| Crystal | Functional | Remark | Electron injection barrier [eV] |
|---|---|---|---|
| Ru2B3(10-10)/BAs(110) interface | ML-r2SCAN+rVV10 with HSE06 band edges | this method failed a lab check | 1.32 |
| Co(0001) on LiGaO2(100) (β-NaFeO2 structure) | ML-r2SCAN+rVV10 with HSE06 band edges | - | 1.72 |